{"formula": "InRe on HfSiO4", "xc": "ML-r²SCAN", "remark": "a learned potential made the glass", "work per unit area to separate the interface without relaxation [J m-2]": 0.3}
{"formula": "CeLaPO2", "sg": "I4mm", "xc": "ML-r²SCAN", "effective mass of holes [m_0]": 0.7}
{"formula": "interface of InAlN (12.5% In) with AlGaN (81.25% Al) grown on GaN(0001)", "xc": "ML-HSE06 + SOC", "remark": "this method failed a lab check", "CBM of Al0.8125Ga0.1875N relative to In0.125Al0.875N [eV]": 0.4}
{"formula": "(20-1)-oriented Tb5Te6 surface", "sg": "C2/m", "xc": "ML-r2SCAN+rVV10", "specific surface energy [J m-2]": 0.6}
{"formula": "TaAl2NaN4", "sg": "R-3m", "xc": "ML-r²SCAN", "ε∞ (r2SCAN)": 6.3}
{"formula": "Co4Nb3B7", "sg": "Cmmm", "xc": "ML-r²SCAN", "modulus of rigidity (G) [GPa]": 193}
{"formula": "Pd5TaGa4", "sg": "P4/mmm", "xc": "ML-r²SCAN", "free-carrier plasma frequency [eV]": 6.1}
{"formula": "V2ZnS6", "sg": "I41", "case": "Zn diffusion via vacancies, ion charge: 2, path: the easiest", "xc": "ML-HSE06 on a learned potential's paths", "activation energy for migration [eV]": 0.8}
{"formula": "orthorhombic Pt3Ge2(100) on tetragonal ZrO2(101)", "xc": "ML-r2SCAN+rVV10", "remark": "this method failed a lab check", "W_sep [J m-2]": 1.2}
{"formula": "Mo3Re on HfO2", "xc": "ML-r²SCAN", "remark": "a learned potential made the glass; this method failed a lab check", "eWF [eV]": 3.9}
{"formula": "interface of InGaAs (6.25% In) with InAlAs (31.25% In) grown on InP(001)", "xc": "ML-HSE06 + SOC", "remark": "this method failed a lab check", "CBM of In0.3125Al0.6875As relative to In0.0625Ga0.9375As [eV]": 0.6}
{"formula": "Ga2Si2O7", "sg": "C2/m", "case": "neutral O monovacancy (VO), O-rich", "xc": "ML-HSE06", "formation energy E_f [eV]": 4.9}
{"formula": "Ni3(SeS3)3·H2S", "sg": "P-1", "xc": "ML-r2SCAN+U", "effective mass of holes [m_0]": 2.7}
{"formula": "Mg2CaP4", "sg": "Fddd", "xc": "ML-r²SCAN", "isotropic average of the lattice thermal conductivity tensor at 300 K without isotopic disorder (phonon Boltzmann equation, r2SCAN meta-GGA) [W/(m K)]": 4}
{"formula": "BaPt on amorphous ZrO2 with 7 O/nm² between them", "xc": "ML-r²SCAN", "remark": "a learned potential made the glass", "work per unit area to separate the interface without relaxation [J m-2]": 2.7}
{"formula": "Ga2TeSe2", "sg": "Cc", "case": "F incorporated on the Se sublattice (FSe), optimal growth conditions for forming the defect", "xc": "ML-r2SCAN+rVV10 with HSE06 band edges", "remark": "further charges may be stable", "midgap formation energy [eV]": 1.3}
{"formula": "glassy cobalt-iron-boron (63 at.% Co, 16 at.% Fe and 21 at.% B)", "xc": "ML-r²SCAN", "remark": "a learned potential made the glass", "ΔEf [eV atom⁻¹]": 0.0}
{"formula": "Al in Pt at 850 K", "xc": "ML-r²SCAN", "Gibbs energy of GB segregation [eV]": 0.0}
{"formula": "paralstonite Ba0.5Ca0.5CO3", "case": "N incorporated on the O sublattice (NO), optimal growth conditions for forming the defect", "xc": "ML-r2SCAN with HSE06 band edges", "remark": "further charges may be stable", "midgap formation energy [eV]": 2.2}
{"formula": "Cs3Y(PO4)2", "sg": "P21", "case": "Zr on Y's site, in the growth that favours it most", "xc": "ML-r2SCAN with HSE06 band edges", "remark": "further charges may be stable", "midgap formation energy [eV]": -0.6}
{"formula": "In-Ga-Sn-Zn-O glass (cation ratio In:Ga:Sn:Zn = 63:13:12:12)", "xc": "ML-r2SCAN+rVV10", "remark": "a learned potential made the glass", "Young's modulus [GPa]": 111}
{"formula": "CuAu(101)/TiSi-terminated Ti5Si3(10−11) (Mn5Si3 structure) stack", "xc": "ML-r2SCAN+rVV10", "remark": "this method failed a lab check", "W_sep [J m-2]": 3.0}
{"formula": "Co(0001)/Ta2O5(110) (B-type pentoxide structure) stack", "xc": "ML-r2SCAN+rVV10 with HSE06 band edges", "Schottky barrier to the conduction band [eV]": 1.8}
{"formula": "SnIn2Se4", "sg": "C2/m", "xc": "ML-r2SCAN+rVV10", "free-carrier plasma frequency [eV]": 0.5}
{"formula": "Pt2GaGe", "sg": "P4/mmm", "case": "(102) surface", "xc": "an ML model of the study of adsorption in HSE06 (starting from r2SCAN's structures)", "HSE06 adsorption energy of H [eV]": -0.2}
{"formula": "Mn2LaInO5", "sg": "P4/mmm", "case": "Mn_La + La_Mn antisite pair, charge: 0", "xc": "ML-r2SCAN+U", "formation energy of a close antisite pair [eV]": 2.6}
{"formula": "FeCoPb4O8", "sg": "Cmmm", "xc": "ML-r2SCAN+U", "effective mass of holes [m_0]": 1.5}
{"formula": "La2Mg11Rh12Pb3", "sg": "P-6m2", "case": "(0001) surface", "xc": "ML-r²SCAN", "specific surface energy [J m-2]": 1.1}
{"formula": "Ag2AlGaO2Se2", "sg": "C2", "xc": "ML-r2SCAN+rVV10", "estimated band gap [eV]": 0.8}
{"formula": "Ni3Ag2F8", "sg": "C2", "xc": "ML-r²SCAN", "me* [m_0]": 0.6}
{"formula": "BiPdMg2", "sg": "P4/mmm", "xc": "ML-r²SCAN", "bulk modulus B [GPa]": 61}
{"formula": "interface of β-Al1.25In0.5Ga0.25O3 with β-(Al0.75Ga0.25)2O3 grown on β-Al0.5Ga1.5O3(001)", "xc": "an ML model of a dielectric-dependent hybrid + SOC", "remark": "this method failed a lab check", "VBM of β-Al1.25In0.5Ga0.25O3 relative to β-Al1.5Ga0.5O3 [eV]": 0.3}